Surrogate-model predictions

{"formula": "Pnma GeS(100)/Fdd2 Sr₃P₄(010) interface", "xc": "surrogate r2SCAN+rVV10", "interfacial work of separation [J/m2]": 0.6}